Estimated by a model fitted to DFT

Calculations on the Al_Si-Sb_Si complex in 4H-SiC with ML-predicted HSE06 yield an energy released by the reaction Al_Si(-1) + Sb_Si(+1) → Al_Si–Sb_Si(0) of 0.41 eV.
With surrogate HSE06, we obtain for the O_N substitutional defect with Na substituting for Si as its nearest neighbour in β-Si3N4 a pair binding energy (Na_Si(-1) + O_N(+1) → Na_Si–O_N(0)) of 2.43 eV.
Calculations on the nearest-neighbour configuration of an extra H atom between lattice sites and one Sn atom in place of a host Al atom in α-Al2O3 with ML-estimated HSE06 yield a binding energy for E_F pinned at the conduction band's bottom of 0.3 eV.
Calculations on a Li atom at an interstitial site beside Bi in place of one Si atom in diamond cubic Si in Fd-3m with ML-estimated HSE06 yield a fixed-charge binding energy (q = +1) of -0.03 eV.
With ML-predicted HSE06, we obtain for the 1NN complex of the Zr vacancy with a vacancy left by a missing Zr atom in monoclinic ZrO2 in P21/c a neutral binding energy of 1.06 eV.
With ML-estimated HSE06, we obtain for substitutional Si on the B site and one Be atom in an interstitial position side by side in h-BN in P63/mmc a binding energy when E_F lies at the conduction band's bottom of 1.1 eV.
With ML-HSE06, we obtain for O substituting for P next to Ti replacing a Ga atom in 3C-GaP an energy gain upon O_P(+1) + Ti_Ga(+1) → O_P–Ti_Ga(+2) of 0.02 eV.
Calculations on substitutional Ca on the Si sublattice paired with Sc in place of one Si atom in low quartz (SiO2) with ML-estimated HSE06 yield a charge-conserving binding energy for Ca_Si(+1) + Sc_Si(0) → Ca_Si–Sc_Si(+1) of 1.86 eV.
Calculations on As on In's site next to interstitial Cl in ZB InP with ML-estimated HSE06 yield a binding energy, neutral complex from neutral partners of 1.02 eV.
Calculations on N on O's site next to interstitial F in hexagonal La2O3 in P-3m1 with estimated HSE06 yield a complex binding energy for total charge +3 of 1.55 eV.
Calculations on the Sr_Ga substitutional defect as a nearest neighbour of substitutional S on the N site in wurtzite GaN with ML-HSE06 yield a binding energy of the neutral pair of 2.95 eV.
With estimated HSE06, we obtain for a complex of B substituting for Hf and F on the O site in monoclinic HfO2 in P21/c a binding energy (positive if they attract) (B_Hf(-1) + F_O(+1) → B_Hf–F_O(0)) of 0.89 eV.
With ML-HSE06, we obtain for a Cl_O substitution beside substitutional Cd on the Zn sublattice in wurtzite ZnO in P63mc a binding energy of the +1 complex of 0.01 eV.
With estimated HSE06, we obtain for the Mg_Be-H_i complex in wurtzite BeO a binding energy (positive if they attract) (Mg_Be(0) + H_i(-1) → Mg_Be–H_i(-1)) of 0.62 eV.
With ML-HSE06, we obtain for the La_Ti-Ni_i complex in anatase TiO2 in I41/amd an energy lowering upon pairing, La_Ti(0) + Ni_i(+2) → La_Ti–Ni_i(+2) of 0.12 eV.
With ML-estimated HSE06, we obtain for a complex of substitutional Re on the Mo sublattice and an O_i interstitial in bulk 2H-MoS2 a binding energy (Fermi level at mid-gap) of 0.06 eV.